crystal  method  remark  mass density ρ$_{m}$ [g cm⁻³]
amorphous Ni51Si28Zr15Al6  ML-r2SCAN  a learned potential made the glass  6.81
glassy Ti$_{51}$W$_{23}$Al$_{18}$Ta$_{8}$ (at.%)  ML-r2SCAN  a learned potential made the glass  8.56
B$_{2}$O$_{3}$–GeO$_{2}$ glass (37 mol% B$_{2}$O$_{3}$, 63 mol% GeO$_{2}$)  ML-r²SCAN+rVV10  a learned potential made the glass  2.80
Nb$_{2}$O$_{5}$–SrO glass (68.1 mol% Nb$_{2}$O$_{5}$, 31.9 mol% SrO)  ML-r²SCAN+rVV10  a learned potential made the glass  4.42
Ga$_{2}$O$_{3}$–ZnO–HfO$_{2}$ glass (39.9 mol% Ga$_{2}$O$_{3}$, 50.3 mol% ZnO, 9.8 mol% HfO$_{2}$)  ML-r²SCAN+rVV10  a learned potential made the glass  5.72
K$_{2}$O–SiO$_{2}$–Sc$_{2}$O$_{3}$ glass (33.3 mol% K$_{2}$O, 55.1 mol% SiO$_{2}$, 11.6 mol% Sc$_{2}$O$_{3}$)  ML-r²SCAN+rVV10  a learned potential made the glass  2.62
In$_{2}$O$_{3}$–Al$_{2}$O$_{3}$–Ga$_{2}$O$_{3}$–ZnO glass (68.6 mol% In$_{2}$O$_{3}$, 13.3 mol% Al$_{2}$O$_{3}$, 8.6 mol% Ga$_{2}$O$_{3}$, 9.5 mol% ZnO)  ML-r²SCAN+rVV10  a learned potential made the glass  6.27
HfO$_{2}$–ZrO$_{2}$–Nb$_{2}$O$_{5}$ glass (95.4 mol% HfO$_{2}$, 3 mol% ZrO$_{2}$, 1.5 mol% Nb$_{2}$O$_{5}$)  ML-r²SCAN+rVV10  a learned potential made the glass  9.28
Si$_{0.54}$Ta$_{0.32}$Y$_{0.14}$O$_{1.47}$N$_{0.41}$ glass  ML-r²SCAN+rVV10  a learned potential made the glass  5.01
amorphous Si81Ti19 oxynitride with 32% N  ML-r²SCAN+rVV10  a learned potential made the glass  2.79
HfO$_{2}$–Lu$_{2}$O$_{3}$ glass (93.6 mol% HfO$_{2}$, 6.4 mol% Lu$_{2}$O$_{3}$)  ML-r²SCAN+rVV10  a learned potential made the glass  9.49
MgO–Ta$_{2}$O$_{5}$–BaO glass (64.8 mol% MgO, 13.6 mol% Ta$_{2}$O$_{5}$, 21.6 mol% BaO)  ML-r²SCAN+rVV10  a learned potential made the glass  5.35
amorphous Y61Fe39 oxide  ML-r²SCAN+rVV10  a learned potential made the glass  5.19
amorphous Zr56Fe37Ti7 oxide  ML-r²SCAN+rVV10  a learned potential made the glass  5.31
Si$_{0.93}$Mg$_{0.04}$B$_{0.03}$O$_{0.69}$N$_{0.84}$ glass  ML-r²SCAN+rVV10  a learned potential made the glass  2.76
amorphous Si47Y24Mg20Ba9 oxynitride with 63% N  ML-r²SCAN+rVV10  a learned potential made the glass  3.91
Bi$_{56}$Ge$_{25}$As$_{19}$ glass (at.%)  ML-r²SCAN+rVV10  a learned potential made the glass  7.00
Al$_{2}$O$_{3}$–TiO$_{2}$–HfO$_{2}$ glass (49.3 mol% Al$_{2}$O$_{3}$, 31.3 mol% TiO$_{2}$, 19.4 mol% HfO$_{2}$)  ML-r²SCAN+rVV10  a learned potential made the glass  4.42
amorphous Ti43Te27Al22Nb8 oxide  ML-r²SCAN+rVV10  a learned potential made the glass  4.32
GeO$_{2}$–MgO glass (69 mol% GeO$_{2}$, 31 mol% MgO)  ML-r²SCAN+rVV10  a learned potential made the glass  4.06
TiO$_{2}$–HfO$_{2}$–SiO$_{2}$–Al$_{2}$O$_{3}$ glass (52.6 mol% TiO$_{2}$, 27.4 mol% HfO$_{2}$, 14.7 mol% SiO$_{2}$, 5.3 mol% Al$_{2}$O$_{3}$)  ML-r²SCAN+rVV10  a learned potential made the glass  5.15
glassy Co$_{61}$Fe$_{14}$Y$_{12}$B$_{13}$ (at.%)  ML-r2SCAN  a learned potential made the glass  7.41
amorphous La53Si23W14Ge10 oxide  ML-r²SCAN+rVV10  a learned potential made the glass  5.54
HfO$_{2}$–TiO$_{2}$–Ta$_{2}$O$_{5}$ glass (82.1 mol% HfO$_{2}$, 12.6 mol% TiO$_{2}$, 5.3 mol% Ta$_{2}$O$_{5}$)  ML-r²SCAN+rVV10  a learned potential made the glass  8.75